Surrogate-model predictions

According to ML-r²SCAN+rVV10, PbSe(100) on SrHBr(001) has a work of separation of 0.42 J m-2. According to ML-r²SCAN+rVV10, Pm-3m YMg(100) on Cmcm HfSi2(001) has a work of separation of 2.8 J m-2. According to ML-r²SCAN+rVV10, Ag(111) on SiSe2(100) (remark: this method failed a lab check: work of separation) has a work of separation of 0.32 J m-2. At the ML-r²SCAN+rVV10 level, Nb2Se(001) on Tc(10-10) shows a work of separation of 2.49 J m-2. According to ML-r²SCAN+rVV10, NbP(001) on AgBr(100) (remark: this method failed a lab check: work of separation) has a work of separation of 2.01 J m-2. According to ML-r²SCAN+rVV10, Ag2F(10-10) on ZnSe(100) (remark: this method failed a lab check: work of separation) has a work of separation of 1.31 J m-2. At the ML-r²SCAN+rVV10 level, fcc Co(111) on Ru(10-10) shows a work of separation of 4.58 J m-2. According to ML-r²SCAN+rVV10, Cmc21 Ag2GeS3(110) on Pnma SnS(100) has a work of separation of 0.31 J m-2.